compound  symmetry  theory  ε_2^inter(0.75 eV)
Zr4GaSi  Pmc21  ML-r2SCAN meta-GGA  40.8